Estimated by a model fitted to DFT

Crystal  Space group  Case  Theory  Remark  Result
zinc-blende AsGa  F4̄3m, No. 216  substitutional molybdenum impurity at the gallium site paired with a substitutional copper impurity at the gallium site  ML-predicted DFT-HSE06  shallow levels aren't counted  (+/0) CTL above the VBM 0.21 eV
GaInO₄Zn  P2/m, No. 10  substitutional silicon impurity at the gallium site paired with a substitutional rhenium impurity at the gallium site, ordered alloy phase  ML-DFT-HSE06  -  association energy (energy cost of separating the pair) for neutral defects 0.12 eV
alpha-quartz SiO2  P3221  Al on Si's site next to a vacancy of Si  ML-predicted DFT-HSE06  -  association energy (energy cost of separating the pair) for Fermi level at the conduction band minimum -2.17 eV
bixbyite In₂O₃  Ia3̄, No. 206  substitutional molybdenum impurity at the indium site paired with a substitutional calcium impurity at the indium site  ML-estimated DFT-HSE06  shallow levels aren't counted  (2+/+) CTL below the CBM 0.58 eV
ceria (CeO2)  Fm-3m  Ag on Ce's site next to Cl on O's site  ML-predicted DFT-HSE06  -  association energy (energy cost of separating the pair) for Fermi level in the middle of the gap 1.63 eV
rock-salt MgO  -  substitutional yttrium impurity at the magnesium site paired with a substitutional fluorine impurity at the oxygen site  ML-estimated DFT-HSE06  shallow levels aren't counted  (2+/+) CTL above the VBM 5.69 eV
2H-AlN  -  oxygen interstitial paired with a substitutional gallium impurity at the aluminum site  surrogate DFT-HSE06  -  association energy (energy cost of separating the pair) for Ga_{Al} (q = 0) + Oᵢ (q = 0) ⇌ (Ga_{Al}–Oᵢ) (q = 0) -0.04 eV
m-HfO₂  -  lithium interstitial paired with a substitutional phosphorus impurity at the hafnium site  ML-predicted DFT-HSE06  shallow levels aren't counted  (0/2-) CTL below the CBM 1.09 eV
sinoite (N₂OSi₂)  -  substitutional phosphorus impurity at the oxygen site paired with a substitutional germanium impurity at the silicon site  estimated DFT-HSE06  -  association energy (energy cost of separating the pair) for neutral defects 0.56 eV
rutile TiO2  P42/mnm  N on O's site next to interstitial Li  ML-estimated DFT-HSE06  -  association energy (energy cost of separating the pair) for neutral defects 2.22 eV
monoclinic Ga₂O₃  -  fluorine interstitial paired with a substitutional sulfur impurity at the oxygen site  surrogate DFT-HSE06  -  association energy (energy cost of separating the pair) for S_{O} (q = 0) + Fᵢ (q = -1) ⇌ (S_{O}–Fᵢ) (q = -1) 0.25 eV
α-Al₂O₃  R3̄c, No. 167  aluminum self-interstitial paired with a substitutional carbon impurity at the aluminum site  ML-predicted DFT-HSE06  -  association energy (energy cost of separating the pair) for C_{Al} (q = -1) + Alᵢ (q = +3) ⇌ (C_{Al}–Alᵢ) (q = +2) 4.82 eV
diamond cubic Si  Fd3̄m, No. 227  substitutional vanadium atom paired with a substitutional silver atom  ML-predicted DFT-HSE06  shallow levels aren't counted  (0/-) CTL below the CBM 0.43 eV
HfZrO4  Pc  Sc on Hf's site next to interstitial F, an ordered alloy  ML-predicted DFT-HSE06  -  association energy (energy cost of separating the pair) for Fermi level at the conduction band minimum 0.03 eV
bixbyite O₃Sc₂  -  migration of the lanthanum interstitial, +3 charge state  ML-DFT-r2SCAN  -  migration barrier 2.28 eV
wurtzite ZnO  P63mc  Sr on Zn's site next to interstitial Be  ML-DFT-HSE06  -  association energy (energy cost of separating the pair) for Sr_{Zn} (q = 0) + Beᵢ (q = +2) ⇌ (Sr_{Zn}–Beᵢ) (q = +2) 0.18 eV
4H-CSi  -  substitutional beryllium impurity at the carbon site paired with a substitutional arsenic impurity at the silicon site  ML-estimated DFT-HSE06  -  association energy (energy cost of separating the pair) for As_{Si} (q = +1) + Be_{C} (q = 0) ⇌ (As_{Si}–Be_{C}) (q = +1) 1.19 eV
rutile GeO₂  -  migration of the tungsten interstitial, +2 charge state  ML-DFT-r2SCAN  -  migration barrier 2.06 eV
tetragonal O₂Zr  -  vacancy-assisted diffusion of substitutional gallium on zirconium sites, -5 charge state  ML-DFT-r2SCAN  -  migration barrier 2.6 eV
sphalerite SeZn  -  copper interstitial paired with a cobalt interstitial  surrogate DFT-HSE06  -  association energy (energy cost of separating the pair) for Coᵢ (q = +1) + Cuᵢ (q = -1) ⇌ (Coᵢ–Cuᵢ) (q = 0) 0.84 eV
zinc-blende GaP  F-43m  Sn on Ga's site next to Y on Ga's site  ML-DFT-HSE06  -  association energy (energy cost of separating the pair) for Fermi level in the middle of the gap 0 eV
bixbyite O₃Y₂  -  migration of the phosphorus interstitial, +1 charge state  ML-DFT-r2SCAN  -  migration barrier 1.46 eV
BN  F-43m  Cu on B's site next to interstitial C  estimated DFT-HSE06  shallow levels aren't counted  (2-/3-) CTL above the VBM 5.71 eV
zinc-blende InP  -  migration of the potassium interstitial, +1 charge state  ML-predicted DFT-HSE06  -  migration barrier 1.17 eV